Estimated by a model fitted to DFT

According to ML-estimated HSE, interstitial C next to interstitial O in α-quartz SiO2 (space group P3221) (remark: shallow levels aren't counted) has a (-1/-2) double acceptor level above the valence band of 6.48 eV. At the ML-estimated HSE level, an aluminum–nitrogen defect pair (Al(Hf)–N(i)) in monoclinic HfO2 shows a pair binding energy for Fermi level at the host's own trapped hole's level (> 0 is attractive) of 2.31 eV. According to surrogate HSE, a carbon–potassium defect pair (C(N)–K(Ga)) in GaN has a pair binding energy for C(N)^{-1} + K(Ga)^{0} → (C(N)–K(Ga))^{-1} (> 0 is attractive) of 0.84 eV. At the ML-predicted HSE level, a beryllium–lithium defect pair (Be(Al)–Li(Al)) in corundum (Al2O3) shows a pair binding energy for Be(Al)^{0} + Li(Al)^{0} → (Be(Al)–Li(Al))^{0} (> 0 is attractive) of 0.93 eV. According to ML-predicted HSE, a rhenium–nitrogen defect pair (Re(In)–N(i)) in bixbyite In2O3 (space group Ia-3) has a pair binding energy for EF at midgap (> 0 is attractive) of 0.66 eV. At the estimated HSE level, a silver–silicon defect pair (Ag(C)–Si(i)) in 4H-SiC (space group P63mc) shows a pair binding energy for neutral defects (> 0 is attractive) of 4.56 eV.